Surrogate-model predictions (not calculations):

formula & symmetry & method & electronic polarizability αe [Å³ per formula unit] \\
\hline
Hf2N2Se & P-3m1 & ML-HSE06 & 12.4 \\